{"formula": "yttrium cobalt boride YCo₂B₂", "sg": "C2/c", "xc": "ML-r2SCAN", "plasma energy [eV]": 2.59}
{"formula": "PaCsOSe₂", "sg": "P2₁/m", "xc": "ML-r²SCAN+rVV10", "predicted band gap [eV]": 2.11}
{"formula": "SnSc₁₆Mg₈Hf₇Se₄₂S₆", "sg": "P2₁/c", "xc": "ML-r2SCAN", "electron effective mass [m_0]": 0.90}
{"formula": "amorphous C51Si30N11H8 at 2.891 g/cm³", "xc": "ML-r²SCAN+rVV10", "remark": "a learned potential made the glass", "E [GPa]": 288}
{"formula": "lanthanum bismuth selenide LaBi₃Se₆", "sg": "P2₁/m", "xc": "ML-r²SCAN and r²SCAN+rVV10", "electronic contribution to the dielectric constant": 11.5}
{"formula": "Al₂O₃–CrTi interface", "xc": "ML-r2SCAN", "remark": "a learned potential made the glass", "W_sep (unrelaxed) [J/m2]": 3.62}
{"formula": "yttrium gallium silicide Y₂Ga₂Si", "sg": "C2/m", "case": "(401) slab", "xc": "ML-r2SCAN", "work function [eV]": 3.66}
{"formula": "Li5Mg2AlP4", "sg": "I-42m", "case": "P on Mg's site, in the growth that favours it most", "xc": "ML-r²SCAN+rVV10 with HSE06 band edges", "remark": "further charges may be stable", "ΔHf (EF = E_VBM + Eg/2) [eV]": 2.01}
{"formula": "strontium erbium sulfide SrEr₂S₄", "sg": "Pnma", "xc": "ML-r2SCAN", "remark": "without LO-TO splitting", "highest-frequency Γ mode without LO–TO splitting [cm^-1]": 341}
{"formula": "α-Dy₂S₃", "xc": "ML-r2SCAN", "electronic contribution to the dielectric constant from r2SCAN": 7.25}
{"formula": "La3BiN", "sg": "Pm-3m", "case": "(100) surface", "xc": "an ML model of the study of adsorption in HSE06 (starting from r²SCAN+rVV10's structures)", "S adsorption energy (HSE06) [eV]": -3.29}
{"formula": "LaPd7", "sg": "P63/mmc", "xc": "ML-r2SCAN", "plasma energy [eV]": 3.44}